Estimated by a model fitted to DFT

an YPt2 (100) (Fd-3m)/ZrSi2 (001) (Cmcm) junction was studied in ML-r2SCAN+rVV10, where its work of separation W_sep equals 3.05 J m⁻².
a HfIr3 (111) (Pm-3m)/ScCl3 (0001) (R-3) junction was studied in ML-r2SCAN+rVV10 (remark: this method failed a lab check: work of separation), where its work of separation W_sep equals 0.45 J m⁻².
Within ML-r2SCAN+rVV10, a BN (100) (F-43m)/Cs2S3 (010) (Cmc21) junction is found to have a work of separation W_sep of 0.86 J m⁻².
a Ru7B3 (0001) (P63mc)/TlSbTe2 (0001) (R-3m) junction was studied in ML-r2SCAN+rVV10 (remark: this method failed a lab check: work of separation), where its work of separation W_sep equals 1.91 J m⁻².
Within ML-r2SCAN+rVV10, an Ag2BaSnSe4 (010) (I222)/Nd2O2Se (0001) (P-3m1) junction is found to have a work of separation W_sep of 0.64 J m⁻².
Within ML-r2SCAN+rVV10, an Yb (111) (Fm-3m)/V3Sb (110) (Pm-3n) junction is found to have a work of separation W_sep of 2.49 J m⁻².
Within ML-r2SCAN+rVV10, I4/m Ti5Se4(110) on P213 RuSi(100) (remark: this method failed a lab check: work of separation) is found to have a work of separation W_sep of 2.02 J m⁻².
Pbcn Rh2S3(001) on P-3m1 TiS2(0001) was studied in ML-r2SCAN+rVV10, where its work of separation W_sep equals 0.4 J m⁻².
Cmcm NbB(111) on Pnma Ir3Si4(100) was studied in ML-r2SCAN+rVV10, where its work of separation W_sep equals 4.27 J m⁻².
Within ML-r2SCAN+rVV10, an Y2Ge2O7 (001) (P43212)/LuN (100) (Fm-3m) junction is found to have a work of separation W_sep of 1.39 J m⁻².
an IrSi (011) (Pnma)/LaOF (001) (P4/nmm) junction was studied in ML-r2SCAN+rVV10 (remark: this method failed a lab check: work of separation), where its work of separation W_sep equals 0.99 J m⁻².
Within ML-r2SCAN+rVV10, I4/mmm ZrAl3(101) on R-3m Ti5Al2C3(0001) is found to have a work of separation W_sep of 3.49 J m⁻².
Within ML-r2SCAN+rVV10, P-3m1 Sb2Te(0001) on Pm-3n V3Si(111) is found to have a work of separation W_sep of 2.71 J m⁻².
a V8N (110) (P42/mnm)/Ti3AlC (100) (Pm-3m) junction was studied in ML-r2SCAN+rVV10, where its work of separation W_sep equals 4.24 J m⁻².
Within ML-r2SCAN+rVV10, a PtSn2 (111) (Fm-3m)/RbGeI3 (110) (Pm-3m) junction (remark: this method failed a lab check: work of separation) is found to have a work of separation W_sep of 0.26 J m⁻².
a CaSO4 (010) (Cmcm)/TbN (100) (Fm-3m) junction was studied in ML-r2SCAN+rVV10, where its work of separation W_sep equals 0.72 J m⁻².
Ag (111) bonded to Si-terminated Mo3Si (110) (A15 structure) was studied in ML-r2SCAN+rVV10 (remark: this method has passed no lab check, and failed one on pairs that react), where its work of separation W_sep equals 2.3 J m⁻².
a Nb3S4 (11-20) (P63/m)/Re (10-10) (P63/mmc) junction was studied in ML-r2SCAN+rVV10, where its work of separation W_sep equals 2.5 J m⁻².
Within ML-r2SCAN+rVV10, a V3B4 (001) (Immm)/GaN (10-10) (P63mc) junction (remark: this method failed a lab check: work of separation) is found to have a work of separation W_sep of 2.74 J m⁻².
Within ML-r2SCAN+rVV10, a V3B2 (100) (P4/mbm)/RbGeI3 (100) (Pm-3m) junction (remark: this method failed a lab check: work of separation) is found to have a work of separation W_sep of 2.04 J m⁻².
Within ML-r2SCAN+rVV10, a CaCd2As2 (0001) (P-3m1)/AlP (110) (F-43m) junction is found to have a work of separation W_sep of 0.77 J m⁻².
a NbP (001) (I41md)/CuSbS2 (100) (Pnma) junction was studied in ML-r2SCAN+rVV10 (remark: this method failed a lab check: work of separation), where its work of separation W_sep equals 3.09 J m⁻².
P-6m2 NbN(10-10) on P63/mmc Cr2AlC(0001) was studied in ML-r2SCAN+rVV10, where its work of separation W_sep equals 3.93 J m⁻².
a LaBi (100) (Fm-3m)/Co2FeSi (111) (Fm-3m) junction was studied in ML-r2SCAN+rVV10, where its work of separation W_sep equals 2.3 J m⁻².
a Zn2PN3 (100) (Cmc21)/Na3Sb (10-10) (P63/mmc) junction was studied in ML-r2SCAN+rVV10, where its work of separation W_sep equals 0.74 J m⁻².
Within ML-r2SCAN+rVV10, a CoGe (001) (C2/m)/BaTiO3 (100) (P4mm) junction (remark: this method failed a lab check: work of separation) is found to have a work of separation W_sep of 1.99 J m⁻².
a NdPt2 (110) (Fd-3m)/TaB2 (0001) (P6/mmm) junction was studied in ML-r2SCAN+rVV10, where its work of separation W_sep equals 4.29 J m⁻².
Within ML-r2SCAN+rVV10, a VTc (100) (Pm-3m)/Nb3S4 (10-10) (P63/m) junction is found to have a work of separation W_sep of 2.75 J m⁻².
a Hf3Al3C5 (0001) (P63/mmc)/MgAl2O4 (111) (Fd-3m) junction was studied in ML-r2SCAN+rVV10 (remark: this method failed a lab check: work of separation), where its work of separation W_sep equals 2.55 J m⁻².
Within ML-r2SCAN+rVV10, a LaInO3 (110) (Pnma)/Ba3As2O8 (0001) (R-3m) junction is found to have a work of separation W_sep of 0.99 J m⁻².
Within ML-r2SCAN+rVV10, Fddd TiGe2(111) on Cmc21 WP2(021) is found to have a work of separation W_sep of 1.43 J m⁻².
Within ML-r2SCAN+rVV10, Zr(0001) on ZrO2(001) (tetragonal zirconia structure) (remark: this method failed a lab check: a work of adhesion's change between two substrates) is found to have a work of separation W_sep of 2.63 J m⁻².